Surrogate-model predictions

wurtzite GaN, N on Ga's site next to interstitial Cu
functional: ML-estimated HSE06
binding energy when E_F lies at the conduction band's bottom: 2.53 eV